Surrogate-model predictions

| Compound | Theory | Work of separation [J/m²] |
|---|---|---|
| orthorhombic FeAl₆(001)/cubic niobium-germanium(111) interface | ML-estimated r2SCAN+rVV10 | 3.64 |